Estimates, from a fitted model

Columns: ML-estimated hardness H [GPa]; ML-estimated formation enthalpy [eV/at.]; ML-estimated T_m [kelvins]; ML-estimated thermal conductivity [W/m·K]; ML-estimated Debye temperature [K]
ZrMn2Ge2 is 6.0 -0.51 1700 6.3 412
Fe5CoRh2 is 2.96 -0.11 1600 53 377
Ti0.79Al0.21O (Fm-3m) is 10.4 -2.88 2300 5.1 669
Yb2CoC4 is 9.6 -0.30 1600 5.7 334
Zr3S2N is 8.5 -1.84 2300 18 426
ZnCoMnPd is 3.76 -0.29 1300 16 296
Dy3GaC2 is 5.6 -0.61 1900 6.5 344
FeGe2MoAs3 is 6.4 -0.19 1200 2.9 362